Estimates, from a fitted model

# ML-estimated bandgap [electron volts]; ML-estimated room-temperature thermal conductivity [W/(cm K)]
Rb1.2Cs0.8PdBr6 | 1.51 0.0060
Ge4P4Ru | 1.46 0.069
silver calcium chromium phosphide (Ag4CaCr2P6) | 0.43 0.012
InP0.2Sb0.8 | 0.24 0.042
K2Al2Bi2S3Cl8 | 2.63 0.0055
BaPF | 1.16 0.023
Cs2SBr6 | 2.19 0.0056
ZnCdGeSe4 | 2.08 0.015